Estimated by a model fitted to DFT

ML-predicted r2SCAN+rVV10 run on C2/m Ni3Sn4(001) on Fm-3m HoS(100) finished: ideal work of separation = 1.5 J/m²